| Crystal | Space group | Case | Theory | c-axis lattice thermal conductivity [W/m-K] |
|---|---|---|---|---|
| triclinic K4Er2Sn2C4O15 | P-1, No. 2 | T = 300 K | ML-r2SCAN meta-GGA | 1.0 |
| triclinic Ba3Ca3CdIBr12 | P-1, No. 2 | T = 300 K | ML-r2SCAN meta-GGA | 0.5 |